Estimates from a network trained on simulations for possibly hypothetical materials.

ML-r2SCAN+rVV10 run on SmAuSb2 [P4/nmm] finished: shear elastic modulus = 32 GPa